Estimated by a model fitted to DFT

{"formula": "Hf0.5Zr0.5O2 in hafnia's polar orthorhombic form, with Hf and Zr in alternate (001) planes", "case": "complex of a vacancy on the Zr sublattice and Ca on the Zr sublattice at nearest-neighbour separation", "xc": "ML-HSE06", "pair binding energy at total charge -2 [eV]": 0.77}
{"formula": "Si2N2O", "sg": "Cmc21", "case": "Re interstitial, q = +3, orthorhombic", "xc": "estimated HSE06", "rate-limiting migration barrier [eV]": 1.01}
{"formula": "4H-SiC", "case": "Al at a C site paired with a Co atom occupying a C site", "xc": "surrogate HSE06", "remark": "shallow levels aren't counted", "+1/0 level relative to the VBM [eV]": 1.14}
{"formula": "alpha-quartz SiO2", "sg": "P3221", "case": "nearest-neighbour configuration of Fe on the Si sublattice and C on the Si sublattice", "xc": "ML-predicted HSE06", "remark": "shallow levels aren't counted", "energy of the -1/-2 transition above the valence band top [eV]": 7.64}
{"formula": "zinc-blende BN", "case": "Na at an interstitial site in the first coordination shell of the In_B substitutional defect", "xc": "estimated HSE06", "remark": "shallow levels aren't counted", "E(0/-1) − E_VBM [eV]": 5.59}
{"formula": "2H-MoS2", "case": "Zn_Mo substitutional defect as a nearest neighbour of substitutional Ta on the Mo site", "xc": "ML-estimated HSE06", "remark": "shallow levels aren't counted", "0/-1 level relative to the VBM [eV]": 0.14}
{"formula": "c-In2O3", "case": "nearest-neighbour pair of the W-on-In substitution and W substituting for In", "xc": "ML-estimated HSE06", "binding energy (positive if they attract) (W_In(+3) + W_In(+3) + 2 e⁻ → W_In–W_In(+4)) [eV]": -0.97}
{"formula": "polar orthorhombic HfO2", "case": "Li on Hf's site next to interstitial N", "xc": "ML-estimated HSE06", "binding energy of the +2 complex [eV]": 3.36}
{"formula": "hexagonal La2O3", "sg": "P-3m1", "case": "complex of aluminum on the lanthanum site and molybdenum on the lanthanum site", "xc": "ML-estimated HSE06", "remark": "shallow levels aren't counted", "CBM-referenced depth of ε(-3/-4) [eV]": 0.18}
{"formula": "zinc-blende ZnTe", "case": "Br_int in charge state +1", "xc": "ML-estimated r2SCAN", "kinetic barrier to long-range diffusion [eV]": 0.64}
{"formula": "wurtzite AlN", "case": "Si occupying one N site adjacent to W at a site normally held by Al", "xc": "surrogate HSE06", "remark": "shallow levels aren't counted", "transition level above valence band (+4/+3) [eV]": 0.42}
{"formula": "elemental silicon", "case": "interstitial vanadium atom complexed with Bi on a lattice site", "xc": "ML-predicted HSE06", "remark": "shallow levels aren't counted", "transition level above valence band (+1/0) [eV]": 0.81}
{"formula": "θ-Al2O3", "case": "F_O-La_Al pair", "xc": "estimated HSE06", "binding energy for F_O(-1) + La_Al(0) + e⁻ → F_O–La_Al(-2) [eV]": 1.48}
{"formula": "wurtzite GaN", "case": "1NN complex of Cl at an interstitial site with the Si-on-N substitution", "xc": "estimated HSE06", "remark": "shallow levels aren't counted", "location of ε(+1/0) above the valence band edge [eV]": 1.09}
{"formula": "YOF", "case": "La_Y–V_Y complex in charge state -3, rhombohedral", "xc": "ML-r2SCAN", "migration energy [eV]": 3.11}
{"formula": "ZrSiO4", "sg": "I41/amd", "case": "Ta migration by the interstitial mechanism, zircon-type, charge +3", "xc": "ML-estimated r2SCAN", "migration barrier [eV]": 0.59}
{"formula": "zinc-blende GaSb", "case": "Si(Ga) diffusing via V(Ga) [-2]", "xc": "ML-predicted r2SCAN", "migration enthalpy [eV]": 1.84}
{"formula": "B4 ZnO", "case": "Cl at an interstitial site adjacent to substitutional Cu on the Zn site", "xc": "surrogate HSE06", "remark": "shallow levels aren't counted", "+1/0 level, VBM-referenced [eV]": 1.84}
{"formula": "monoclinic ZrO2", "case": "mobile interstitial Bi in charge state +5", "xc": "ML-r2SCAN", "migration energy [eV]": 2.29}
{"formula": "hafnon, HfSiO4", "case": "Na substituting for Hf next to W substituting for Si", "xc": "ML-HSE06", "remark": "shallow levels aren't counted", "transition level above valence band (-2/-3) [eV]": 5.24}
{"formula": "diamond-cubic Ge", "case": "nearest-neighbour pair of F at an interstitial site and interstitial Li", "xc": "surrogate HSE06", "binding energy of the 0 complex [eV]": 0.55}
{"formula": "InGaAs2", "case": "He interstitial [+2], ordered zinc-blende", "xc": "ML-estimated r2SCAN", "migration barrier [eV]": 0.69}
{"formula": "quartz-type GeO2", "case": "Ba-on-Ge substitution next to a single Ag atom replacing Ge", "xc": "ML-HSE06", "binding energy (positive if they attract) (Fermi level at the host's own trapped hole's level) [eV]": 0.81}
{"formula": "ZnS", "sg": "F-43m", "case": "Cu on interstitial sites with charge 0, zinc-blende", "xc": "ML-estimated HSE06", "migration barrier [eV]": 0.4}